formula; theory; remark; n-type Schottky barrier [eV]
PtBi2 deposited on InAlP2 (110); ML-r²SCAN with HSE06 band edges; this method failed a lab check; 1.25